Values estimated by a neural network for known or invented materials.

At the ML-r²SCAN+rVV10 level, the francium lithium titanium telluride Fr2Li2TiTe4 (space group #21) shows a hole effective mass of 0.89 m0.

At the ML-r²SCAN+rVV10 level, the cesium copper cadmium bromide Cs2Cu2CdBr6 (space group #12) shows a hole effective mass of 3.4 m0.

At the ML-DFT-r2SCAN level, the gadolinium bismuth oxide Gd9BiO15 (space group #2) shows a hole effective mass of 5.8 m0.

According to ML-DFT-r2SCAN, strontium aluminum tantalate (space group #123) has a hole effective mass of 1.49 m0.